Machine-learning estimates, not calculations

tetragonal CuGaSe2 (101)/cubic Ar (100) stack
functional: ML-predicted r2SCAN+rVV10
work of separation: 0.13 J/m²

cubic Co2MnSi (111)/monoclinic As2Te3 (100) stack
functional: ML-predicted r2SCAN+rVV10
remark: this method failed a lab check: work of separation
work of separation: 2.97 J/m²